Rough figures, taken from calculations and perturbed at random.

[approximate HSE06 with spin–orbit coupling] The conduction band lineup (Al₀.₆₈₇₅Ga₀.₃₁₂₅As measured from In₀.₀₆₂₅Al₀.₉₃₇₅As) for the In₀.₀₆₂₅Al₀.₉₃₇₅As/Al₀.₆₈₇₅Ga₀.₃₁₂₅As interface (substrate: GaAs(001)) is about 0.4 eV.
With exchange and correlation described by approximate HSE06 with spin–orbit coupling, the conduction band lineup (Si₀.₉₀₆₂₅Sn₀.₀₉₃₇₅ measured from Si₀.₅₆₂₅Ge₀.₄₃₇₅) for the Si₀.₅₆₂₅Ge₀.₄₃₇₅/Si₀.₉₀₆₂₅Sn₀.₀₉₃₇₅ interface (substrate: Si(001)) is -0.18 eV.
The approximate HSE06 with spin–orbit coupling value of the conduction band lineup (Cd₀.₀₆₂₅Mg₀.₉₃₇₅Se₀.₃₇₅Te₀.₆₂₅ measured from CdS₀.₃₇₅Te₀.₆₂₅) for CdS0.375Te0.625/Cd0.0625Mg0.9375Se0.375Te0.625 on CdS0.375Te0.625(001) is 1.1 eV.
The approximate HSE06 with spin–orbit coupling data give the conduction band lineup (In₀.₇₅Ga₀.₂₅P measured from InP) for the InP/In₀.₇₅Ga₀.₂₅P interface (substrate: InP(001)) as -0.3 eV.
The approximate HSE06 with spin–orbit coupling number for the conduction band lineup (In₀.₃₇₅Ga₀.₆₂₅As₀.₁₈₇₅P₀.₈₁₂₅ measured from AlAs) of AlAs/In0.375Ga0.625As0.1875P0.8125 on GaAs(001) is -0.1 eV.
We report the approximate HSE06 with spin–orbit coupling conduction band lineup (GaAs₀.₈₇₅Sb₀.₁₂₅ measured from GaAs) for the GaAs/GaAs₀.₈₇₅Sb₀.₁₂₅ interface (substrate: GaAs(001)) as 0.0 eV.
